ML-r²SCAN with HSE06 band edges gives substitutional N on the O site in ZrSnO4 [P21] (in the growth that favours it most) (remark: further charges may be stable) a defect formation energy ΔH_D,q (q = +2, E_F = E_V) of -0.11 eV.
ML-r²SCAN with HSE06 band edges predicts that a Ge-on-Se antisite in In2GeSe [I-42d] (in the growth that favours it most) (remark: further charges may be stable) has a defect formation energy ΔH_D,q (q = +2, E_F = E_V) of 1.63 eV.
ML-r²SCAN with HSE06 band edges predicts that a Cs monovacancy in SnCs2O3 [Cmcm] (in the growth that favours it most) (remark: further charges may be stable) has a defect formation energy ΔH_D,q (q = +2, E_F = E_V) of 1.19 eV.
ML-r²SCAN+rVV10 with HSE06 band edges gives substitutional Tm on the In site in In2Ba3P4 [C2/c] (in the growth that favours it most) (remark: further charges may be stable) a defect formation energy ΔH_D,q (q = +2, E_F = E_V) of 1.23 eV.
ML-r²SCAN+rVV10 with HSE06 band edges predicts that N on S's site in HfP2S6 [Fdd2] (in the growth that favours it most) (remark: further charges may be stable) has a defect formation energy ΔH_D,q (q = +2, E_F = E_V) of 1.81 eV.
ML-r²SCAN with HSE06 band edges predicts that substitutional Mg on the La site in NbLaO4 [C2/c] (in the growth that favours it most) (remark: further charges may be stable) has a defect formation energy ΔH_D,q (q = +2, E_F = E_V) of 0.63 eV.
ML-r²SCAN+rVV10 with HSE06 band edges gives a Sr-on-Tl antisite in SrTl2Te2 [P-3m1] (in the growth that favours it most) (remark: further charges may be stable) a defect formation energy ΔH_D,q (q = +2, E_F = E_V) of 0.37 eV.
ML-r²SCAN+rVV10 with HSE06 band edges gives a native Au interstitial in Au2PbS2 [I41/amd] (in the growth that favours it most) (remark: further charges may be stable) a defect formation energy ΔH_D,q (q = +2, E_F = E_V) of 0.42 eV.
ML-r²SCAN with HSE06 band edges predicts that a native Mg interstitial in ordered Hg0.5Mg0.5S [Pna21] (in the growth that favours it most) (remark: further charges may be stable) has a defect formation energy ΔH_D,q (q = +2, E_F = E_V) of -1.34 eV.
ML-r²SCAN with HSE06 band edges gives substitutional N on the O site in Ta2Bi2SrO9 [Cmc21] (in the growth that favours it most) (remark: further charges may be stable) a defect formation energy ΔH_D,q (q = +2, E_F = E_V) of 0.53 eV.
ML-r²SCAN+rVV10 with HSE06 band edges gives substitutional B on the Ga site in chalcopyrite GaSb0.5As0.5 (in the growth that favours it most) (remark: further charges may be stable) a defect formation energy ΔH_D,q (q = +2, E_F = E_V) of 2.64 eV.
ML-r²SCAN+rVV10 with HSE06 band edges gives substitutional N on the S site in YS3 [P21/m] (in the growth that favours it most) (remark: further charges may be stable) a defect formation energy ΔH_D,q (q = +2, E_F = E_V) of 2.08 eV.
ML-r²SCAN with HSE06 band edges predicts that a Ca-on-Zn antisite in Zn3CaS4 [I-42m] (in the growth that favours it most) (remark: further charges may be stable) has a defect formation energy ΔH_D,q (q = +2, E_F = E_V) of 0.89 eV.
ML-r²SCAN with HSE06 band edges gives a Se monovacancy in LiNaCs2Se2 [Ibam] (in the growth that favours it most) (remark: further charges may be stable) a defect formation energy ΔH_D,q (q = +2, E_F = E_V) of -2.93 eV.
ML-r²SCAN+rVV10 with HSE06 band edges predicts that a Ni monovacancy in NiMg2Se3 [Imm2] (in the growth that favours it most) (remark: further charges may be stable) has a defect formation energy ΔH_D,q (q = +2, E_F = E_V) of 1.32 eV.
ML-r²SCAN with HSE06 band edges predicts that substitutional Ti on the Ta site in TaSr2N3 [C2/c] (in the growth that favours it most) (remark: further charges may be stable) has a defect formation energy ΔH_D,q (q = +2, E_F = E_V) of 0.18 eV.
ML-r²SCAN with HSE06 band edges predicts that a P-on-Al antisite in ordered Al0.5Ga0.5P [I-42d] (in the growth that favours it most) (remark: further charges may be stable) has a defect formation energy ΔH_D,q (q = +2, E_F = E_V) of -0.59 eV.
ML-r²SCAN with HSE06 band edges gives substitutional Eu on the Mg site in BaMgC2O6 [R-3c] (in the growth that favours it most) (remark: further charges may be stable) a defect formation energy ΔH_D,q (q = +2, E_F = E_V) of -2.01 eV.
ML-r²SCAN+rVV10 with HSE06 band edges predicts that a Te monovacancy in ordered ZnTe0.5Se0.5 [I-42d] (in the growth that favours it most) (remark: further charges may be stable) has a defect formation energy ΔH_D,q (q = +2, E_F = E_V) of 0.44 eV.
ML-r²SCAN with HSE06 band edges gives Zn on Ga's site in GaAlAs2 [I-42d] (in the growth that favours it most) (remark: further charges may be stable) a defect formation energy ΔH_D,q (q = +2, E_F = E_V) of 1.92 eV.
ML-r²SCAN+rVV10 with HSE06 band edges predicts that Te on Hg's site in HgBeTe2 [I-42d] (in the growth that favours it most) (remark: further charges may be stable) has a defect formation energy ΔH_D,q (q = +2, E_F = E_V) of 1.01 eV.
ML-r²SCAN with HSE06 band edges predicts that a native O interstitial in BaGe2O5 [Pnma] (in the growth that favours it most) (remark: further charges may be stable) has a defect formation energy ΔH_D,q (q = +2, E_F = E_V) of 0.55 eV.
ML-r²SCAN with HSE06 band edges gives a native O interstitial in MoNiO4 [I41/a] (in the growth that favours it most) (remark: further charges may be stable) a defect formation energy ΔH_D,q (q = +2, E_F = E_V) of 1.20 eV.
ML-r²SCAN+rVV10 with HSE06 band edges gives a P monovacancy in Al2Ca3P4 [Pnnm] (in the growth that favours it most) (remark: further charges may be stable) a defect formation energy ΔH_D,q (q = +2, E_F = E_V) of 0.24 eV.
ML-r²SCAN+rVV10 with HSE06 band edges gives a Cd monovacancy in Cd2GeSnAs4 [I-4] (in the growth that favours it most) (remark: further charges may be stable) a defect formation energy ΔH_D,q (q = +2, E_F = E_V) of 2.16 eV.
ML-r²SCAN+rVV10 with HSE06 band edges predicts that a native Cd interstitial in ordered Cd0.8Zn0.2Te [R3m] (in the growth that favours it most) (remark: further charges may be stable) has a defect formation energy ΔH_D,q (q = +2, E_F = E_V) of -0.31 eV.
ML-r²SCAN with HSE06 band edges predicts that Cr on Al's site in AlP [F-43m] (in the growth that favours it most) (remark: further charges may be stable) has a defect formation energy ΔH_D,q (q = +2, E_F = E_V) of 0.85 eV.
ML-r²SCAN with HSE06 band edges predicts that substitutional N on the Se site in Al2Se3 [Ia-3] (in the growth that favours it most) (remark: further charges may be stable) has a defect formation energy ΔH_D,q (q = +2, E_F = E_V) of 2.25 eV.
ML-r²SCAN+rVV10 with HSE06 band edges gives substitutional N on the S site in ordered BaSe0.5S0.5 [R-3m] (in the growth that favours it most) (remark: further charges may be stable) a defect formation energy ΔH_D,q (q = +2, E_F = E_V) of -0.11 eV.
ML-r²SCAN with HSE06 band edges predicts that a native Y interstitial in NbYTe4 [P2/c] (in the growth that favours it most) (remark: further charges may be stable) has a defect formation energy ΔH_D,q (q = +2, E_F = E_V) of 1.28 eV.
ML-r²SCAN with HSE06 band edges predicts that substitutional Si on the Ti site in Ti2MgO5 [Cmcm] (in the growth that favours it most) (remark: further charges may be stable) has a defect formation energy ΔH_D,q (q = +2, E_F = E_V) of -0.53 eV.